# ML estimates for real and hypothetical materials (not first-principles results)

Q: What does ML-DFT (r2SCAN) give for cubic Sr3EuMgV3F24 (Fm-3m)?
A: The shear modulus is 19 GPa.

Q: What does an ML model of a learned potential give for a-As43Ga11Se36Te10?
A: The mass density is 4.6 g/cc.

Q: What does ML-r2SCAN+rVV10 with HSE06 band edges give for LiAlSi(100) deposited on WS2(0001)?
A: The ΔEv (LiAlSi relative to WS2) is 1.0 eV.

Q: What does ML-DFT (r2SCAN) give for the (10-17) surface of ScZnGa (P63mc)?
A: The surface energy σ is 1.5 J m⁻².

Task: estimate the ML-DFT-PBEsol result for tetragonal V3Hf4O12 (I4/mcm).
Answer: shear modulus 92 GPa

Task: estimate the ML-DFT (r2SCAN) result for SrIrGa2 (Cmcm).
Answer: ΔHf -0.6 eV per atom

Task: estimate the ML-r2SCAN with HSE06's shift result for a-As27Bi19Ge21Se33 (remark: a learned potential made the glass; this method failed a lab check).
Answer: estimated band gap energy by the Tauc method 0.9 eV

Q: What does an ML model of a learned potential give for amorphous Ta33Si31Sc28Y8 oxynitride with 23% N?
A: The mass density is 5.2 g/cc.